Estimates, from a fitted model

For each compound: ML-estimated formation enthalpy [eV/atom]; ML-estimated characteristic Debye temperature [kelvin]; ML-estimated average volume per atom [Å³]; ML-estimated bulk modulus [gigapascals]
Lu₃GeO (Pnma, orthorhombic): -1.69, 277, 19.1, 111
GdVO: -2.04, 349, 15.2, 119
EuBi₂O₄: -1.95, 210, 17.7, 40.9
Tl4Cr5S17: -0.56, 229, 21, 37.3
Eu₂Ti: 0.00, 150, 34, 20.1
Cd₇H₁₂Cl₂: -0.09, 210, 14.1, 25.9
Rb3Pt2: -0.09, 120, 36, 21.0
ordered Mg₀.₇₅Hg₀.₂₅Se (P4̄3m, cubic): -1.13, 211, 26, 50
K3Rb7Ce3Br19: -2.11, 137, 39, 14.5
CaFeSiO₄F: -2.93, 573, 11.5, 118
Yb2ScGa3B4Ir6: -0.73, 292, 14.3, 198
Al₃S₄: -1.28, 488, 17.9, 86
Rb4CrSn2I15: -0.92, 100, 42, 10.9
K₂Li₃SiP₃F₂₄: -3.08, 299, 12.8, 19.6
AlAg₃: -0.09, 228, 16.5, 103
B₂Mo₂S₉: -0.52, 237, 22, 17.7
Si₅Pd₃: -0.37, 367, 15.4, 143
Li₂RhO₄: -1.37, 452, 9.9, 81
HoBrO: -3.29, 234, 19.9, 46.6
Sc₅Bi₀.₀₃Pb₂.₉₇: -0.63, 253, 24, 71
RbPr₂Fe₁₇: 0.02, 324, 15.0, 95
Ho₃Se₄: -2.10, 238, 25, 76
O₂Ti₀.₇₅V₀.₂₅: -3.08, 646, 10.6, 190
Li₂Ti₆S₁₃: -1.47, 360, 18.7, 56